Estimated by a model fitted to DFT

We ran ML-HSE06 on a defect pair of a Cl interstitial defect and a Ge-for-Ga substitution in monoclinic Ga2O3 and found that its binding energy (positive if they attract) (Ge_Ga(+1) + Cl_i(0) → Ge_Ga–Cl_i(+1)) is -0.04 eV.
We ran ML-estimated r2SCAN on Zr migration by the vacancy mechanism in BAs in F-43m (zinc-blende, on B's site, paired with a vacancy of B, charge 0) and found that its migration barrier is 3.82 eV.
We ran estimated HSE06 on W hopping between interstitial positions in AlAs (aluminum arsenide) in F-43m, no. 216 (zinc-blende, charge state +1) and found that its migration barrier is 1.29 eV.
When a defect pair of a Sn-for-Zr substitution and a C-for-O substitution in baddeleyite (ZrO2) is calculated with estimated HSE06, the binding energy (positive if they attract) (C_O(-2) + Sn_Zr(-2) → C_O–Sn_Zr(-4)) is -0.96 eV.
When a defect pair of a Ti-for-Zr substitution and a Sr-for-Zr substitution in HfZrO4 (hafnium zirconium oxide) in Pc, no. 7 (an ordered alloy) is calculated with ML-estimated HSE06, the binding energy (positive if they attract) (Sr_Zr(-2) + Ti_Zr(0) → Sr_Zr–Ti_Zr(-2)) is 0.34 eV.
We ran ML-estimated HSE06 on a defect pair of a Nb-for-Hf substitution and a C-for-Hf substitution in monoclinic HfO2 (remark: shallow levels aren't counted) and found that its transition level above valence band (+1/-1) is 3.93 eV.
We ran ML-predicted HSE06 on migration of the P_{O}–V_{O} pair in Al2O3 (aluminum oxide) in R-3c, no. 167 (corundum, charge state +3) and found that its migration barrier is 2.43 eV.
We ran ML-HSE06 on a defect pair of a H interstitial defect and a Cr interstitial defect in 4H-SiC and found that its binding energy (positive if they attract) (Cr_i(+2) + H_i(+1) → Cr_i–H_i(+3)) is -0.44 eV.